Rough figures, taken from calculations and perturbed at random.

The table lists the approximate r²SCAN (VASP, relaxed) segregation energy from the bulk for P substituting for Si in atomic layer 1 (site 2, coordinated by 2 Ti, 2 Ge and 2 Si) in sample 4 of an amorphous Ti<sub>0.33</sub>(Si,Ge)0.67 contact on Si<sub>0.5</sub>Ge<sub>0.5</sub> as about -0.86 eV.
For an atom of boron inserted among 1 Ti and 6 Si neighbours in a void of the amorphous Ti<sub>0.50</sub>Si<sub>0.50</sub> contact film on Si (sample no. 17, site no. 1), approximate HSE06 + spin-orbit coupling gives the segregation energy from the bulk as about -0.33 eV.
This section concerns an atom of tin inserted among 2 Ti and 6 Si neighbours in a void of the amorphous Ti<sub>0.50</sub>Si<sub>0.50</sub> contact film on Si (sample no. 8, site no. 1), whose segregation energy from the bulk in approximate r²SCAN (VASP, relaxed, spin orbit: False) is -0.5 eV.
We report the approximate r²SCAN (VASP, relaxed) segregation energy from the bulk for Al for Si in plane 3 (site 4, with 4 Si as neighbours) at a contact of amorphous Ti0.33Si0.67 on Si, sample 2 as -0.5 eV.
If you need the segregation energy from the bulk for the a-Ti<sub>0.50</sub>Si<sub>0.50</sub>/Si contact with Si-site S in the film (wide sample #8, site #15, neighbors 6 × Ti, 2 × Si), approximate r²SCAN (VASP, relaxed, force limit: 0.01) gives about -2.02 eV.
Estimated segregation energy from the bulk for sample 21 of the a-Ti<sub>0.50</sub>(Si,Ge)0.50/Si<sub>0.5</sub>Ge<sub>0.5</sub> contact stack with Se-for-Si substitution at film site 5 (next to 7 Ti and 1 Ge) (approximate r²SCAN (Ansatz, on VASP's structure)): -3.0 eV.
